tetragonal Au4Sn4Cu (space group I4/mmm, no. 139); ML-r2SCAN; 44 component of the elastic stiffness tensor in Voigt notation: 13 GPa
hexagonal In2MgP2 (space group P6_3/mmc, no. 194), T/K = 300; ML-r2SCAN; median τ of heat-carrying phonons: 8 ps